ML-r2SCAN meta-GGA predicts that a neutral zinc vacancy (V<sub>Zn</sub>) in cubic zinc indate (Fd-3m, No. 227) (μ_Zn at the Zn-rich limit) has a formation enthalpy of 7.29 eV.

ML-r²SCAN+rVV10 gives a neutral tellurium vacancy (V<sub>Te</sub>) in orthorhombic Cs<sub>2</sub>Ag<sub>2</sub>SnSb<sub>2</sub>Te (P2<sub>1</sub>2<sub>1</sub>2, No. 18) (μ_Te at the Te-rich limit) a formation enthalpy of 2.45 eV.

ML-r2SCAN meta-GGA gives a neutral oxygen vacancy (V<sub>O</sub>) in rhombohedral Sr<sub>7</sub>Ce(BO<sub>3</sub>)<sub>6</sub> (R-3, No. 148) (μ_O at the O-rich limit) a formation enthalpy of 5.04 eV.

ML-r2SCAN meta-GGA gives a neutral oxygen vacancy (V<sub>O</sub>) in orthorhombic MnGeO<sub>4</sub> (Pbcn, No. 60) (μ_O at the O-rich limit) a formation enthalpy of 3.19 eV.

ML-r2SCAN meta-GGA predicts that a neutral iron vacancy (V<sub>Fe</sub>) in orthorhombic Nb<sub>6</sub>W<sub>5</sub>Fe (Immm, No. 71) (μ_Fe at the Fe-rich limit) has a formation enthalpy of 2.07 eV.

ML-r2SCAN meta-GGA predicts that a neutral molybdenum vacancy (V<sub>Mo</sub>) in trigonal Fe<sub>2</sub>NiB<sub>2</sub>Mo<sub>3</sub> (P-31m, No. 162) (μ_Mo at the Mo-rich limit) has a formation enthalpy of 2.80 eV.

ML-r²SCAN+rVV10 gives a neutral sulfur vacancy (V<sub>S</sub>) in monoclinic K<sub>3</sub>Bi<sub>2</sub>NpS<sub>6</sub> (C2/m, No. 12) (μ_S at the S-rich limit) a formation enthalpy of 3.15 eV.

ML-r2SCAN meta-GGA predicts that a neutral oxygen vacancy (V<sub>O</sub>) in rhombohedral Lu<sub>6</sub>TcO<sub>12</sub> (R-3, No. 148) (μ_O at the O-rich limit) has a formation enthalpy of 3.06 eV.

ML-r2SCAN meta-GGA gives a neutral gallium vacancy (V<sub>Ga</sub>) in tetragonal ordered YGa<sub>0.2</sub>Al<sub>0.8</sub> (P4/mmm, No. 123) (μ_Ga at the Ga-rich limit) a formation enthalpy of 1.29 eV.

ML-r2SCAN meta-GGA predicts that a neutral sulfur vacancy (V<sub>S</sub>) in tetragonal ordered ZnSe<sub>0.75</sub>S<sub>0.25</sub> (I-42m, No. 121) (μ_S at the S-rich limit) has a formation enthalpy of 4.07 eV.

ML-r2SCAN meta-GGA predicts that a neutral magnesium vacancy (V<sub>Mg</sub>) in cubic Ru<sub>7</sub>Mg (Im-3m, No. 229) (μ_Mg at the Mg-rich limit) has a formation enthalpy of 2.33 eV.

ML-r²SCAN+rVV10 gives a neutral cesium vacancy (Vac<sub>Cs</sub>) in orthorhombic CsRb<sub>2</sub>VTe<sub>4</sub> (P2<sub>1</sub>2<sub>1</sub>2<sub>1</sub>, No. 19) (μ_Cs at the Cs-rich limit) a formation enthalpy of 3.41 eV.

ML-r2SCAN meta-GGA predicts that a neutral Ni vacancy in Ni3AuS4 (R-3m) (Ni-rich) has a formation enthalpy of 1.52 eV.

ML-r2SCAN meta-GGA predicts that a neutral silicon vacancy (V<sub>Si</sub>) in tetragonal HfCu<sub>2</sub>Si<sub>2</sub> (P4/mbm, No. 127) (μ_Si at the Si-rich limit) has a formation enthalpy of 0.47 eV.

ML-r²SCAN+rVV10 predicts that a neutral selenium vacancy (V<sub>Se</sub>) in cubic cadmium selenide (F-43m, No. 216) (μ_Se at the Se-rich limit) has a formation enthalpy of 2.97 eV.

ML-r2SCAN meta-GGA predicts that a neutral rhodium vacancy (V<sub>Rh</sub>) in trigonal Ac<sub>3</sub>Al<sub>2</sub>RhO<sub>9</sub> (P-3m1, No. 164) (μ_Rh at the Rh-rich limit) has a formation enthalpy of 2.38 eV.

ML-r2SCAN meta-GGA gives a neutral sulfur vacancy (V<sub>S</sub>) in trigonal SrCa<sub>2</sub>S<sub>3</sub> (P-3m1, No. 164) (μ_S at the S-rich limit) a formation enthalpy of 5.32 eV.

ML-r2SCAN meta-GGA predicts that a neutral Cu vacancy in CuHf6N4 (R-3m) (Cu-rich) has a formation enthalpy of 1.17 eV.

ML-r2SCAN meta-GGA gives a neutral carbon vacancy (V<sub>C</sub>) in orthorhombic ScCoC<sub>2</sub> (Amm2, No. 38) (μ_C at the C-rich limit) a formation enthalpy of 1.33 eV.

ML-r2SCAN meta-GGA predicts that a neutral fluorine vacancy (V<sub>F</sub>) in hexagonal BaRh(BO<sub>3</sub>)F<sub>2</sub> (P-62c, No. 190) (μ_F at the F-rich limit) has a formation enthalpy of 4.73 eV.

ML-r2SCAN meta-GGA predicts that a neutral nickel vacancy (V<sub>Ni</sub>) in tetragonal Y<sub>3</sub>Ni<sub>4</sub>B<sub>4</sub>C<sub>3</sub> (I4/mmm, No. 139) (μ_Ni at the Ni-rich limit) has a formation enthalpy of 1.93 eV.

ML-r2SCAN meta-GGA predicts that a neutral Co vacancy in Co2Si (Pnma) (Co-rich) has a formation enthalpy of 1.10 eV.

ML-r²SCAN+rVV10 gives a neutral K vacancy in K3FeS3 (P21/c) (K-rich) a formation enthalpy of 3.08 eV.

ML-r2SCAN meta-GGA predicts that a neutral magnesium vacancy (V<sub>Mg</sub>) in monoclinic Mg<sub>3</sub>O<sub>2</sub>S (C2/m, No. 12) (μ_Mg at the Mg-rich limit) has a formation enthalpy of 6.01 eV.

ML-r2SCAN meta-GGA gives a neutral iridium vacancy (V<sub>Ir</sub>) in orthorhombic La<sub>3</sub>Ir<sub>4</sub>Ge<sub>4</sub> (Immm, No. 71) (μ_Ir at the Ir-rich limit) a formation enthalpy of 1.16 eV.

ML-r2SCAN meta-GGA gives a neutral nitrogen vacancy (V<sub>N</sub>) in rhombohedral ZrB<sub>16</sub>N<sub>16</sub> (R3m, No. 160) (μ_N at the N-rich limit) a formation enthalpy of 4.92 eV.

ML-r2SCAN meta-GGA predicts that a neutral lanthanum vacancy (V<sub>La</sub>) in hexagonal LaIr<sub>3</sub>Ga<sub>2</sub> (P6/mmm, No. 191) (μ_La at the La-rich limit) has a formation enthalpy of 4.57 eV.

ML-r²SCAN+rVV10 predicts that a neutral oxygen vacancy (V<sub>O</sub>) in monoclinic Ca<sub>2</sub>NbMoO<sub>6</sub> (P2<sub>1</sub>/c, No. 14) (μ_O at the O-rich limit) has a formation enthalpy of 6.10 eV.

ML-r2SCAN meta-GGA predicts that a neutral rubidium vacancy (V<sub>Rb</sub>) in triclinic Rb<sub>4</sub>H<sub>4</sub>Te<sub>2</sub>O<sub>10</sub>·10H<sub>2</sub>O (P-1, No. 2) (μ_Rb at the Rb-rich limit) has a formation enthalpy of 5.17 eV.

ML-r2SCAN meta-GGA gives a neutral zirconium vacancy (V<sub>Zr</sub>) in orthorhombic zirconium digermanide (Cmcm, No. 63) (μ_Zr at the Zr-rich limit) a formation enthalpy of 3.02 eV.

ML-r2SCAN meta-GGA gives a neutral niobium vacancy (V<sub>Nb</sub>) in trigonal CaInNbO<sub>6</sub> (P-31c, No. 163) (μ_Nb at the Nb-rich limit) a formation enthalpy of 13.96 eV.

ML-r2SCAN meta-GGA gives a neutral rubidium vacancy (V<sub>Rb</sub>) in tetragonal rubidium tantalate (P4mm, No. 99) (μ_Rb at the Rb-rich limit) a formation enthalpy of 4.52 eV.